Machine-learning estimates for known or invented materials (not calculations)

## Ho3AlS6 (Cmc21)
ML-r2SCAN meta-GGA results
isochoric specific heat capacity (298 K): 0.316 J/(g K)

## Na8GeO6 (P63cm)
ML-r2SCAN meta-GGA results
isochoric specific heat capacity (298 K): 0.894 J/(g K)

## MgInAlSiS₆ (#99)
ML-r2SCAN meta-GGA results
isochoric specific heat capacity (298 K): 0.554 J/(g K)

## GeSO₃ (#189)
ML-r2SCAN meta-GGA results
isochoric specific heat capacity (298 K): 0.593 J/(g K)

## ReVO₄ (#166)
ML-r2SCAN meta-GGA results
isochoric specific heat capacity (298 K): 0.357 J/(g K)

## CsIn₃Cr₂O₈(OH)₆ (#166)
ML-r2SCAN meta-GGA results
isochoric specific heat capacity (298 K): 0.519 J/(g K)

## Sr₃CoLaO₆ (#15)
ML-r2SCAN+U results
isochoric specific heat capacity (298 K): 0.416 J/(g K)

## CuZn2GaS4 (I-42m)
ML-r2SCAN meta-GGA results
isochoric specific heat capacity (298 K): 0.460 J/(g K)